ML-r²SCAN gives LaYTi$_{2}$Al$_{2}$P$_{2}$ (Cm) an imaginary dielectric function ε$_{2}$ (interband only) at 1.5 eV of 20.3.
ML-r2SCAN+rVV10 gives Ca$_{2}$GaSbN (C2/m) an imaginary dielectric function ε$_{2}$ (interband only) at 1.5 eV of 5.43.
ML-r²SCAN predicts that MgHfZn$_{6}$ (Pm-3) has an imaginary dielectric function ε$_{2}$ (interband only) at 1.5 eV of 36.8.
ML-r²SCAN predicts that FeCu$_{6}$Ag (P4/mmm) has an imaginary dielectric function ε$_{2}$ (interband only) at 1.5 eV of 25.0.